compound  symmetry  system  theory  result
MgAg8In2  C2/m  -  ML-r²SCAN  interband part of Im ε(ω) at a photon energy of 2 eV 11.3
OsAu7  Fm-3m  -  ML-r²SCAN  spin polarisation at the Fermi level -11 %
Na3TlBi2Se6  C2/m  -  ML-r2SCAN+rVV10  cohesive energy 3.04 eV/atom
Th2LaGa4Si4  Immm  neutral thorium vacancy, Th-rich  ML-r²SCAN  defect formation energy without geometry optimisation 3.49 eV